Formula, Space group, Theory, Estimated band gap [eV]
Mo2O3(BO3)2, No. 155, ML-DD-r2SCANH with spin-orbit coupling, 4.82
Zr6Mo12O47Se, No. 8, ML-DFT-HSE06, 2.70
KMg2Br5, No. 63, ML-DFT-HSE06, 4.91
Ba4AgBiTe6Se3, P-1, ML-DFT-HSE06, 0.97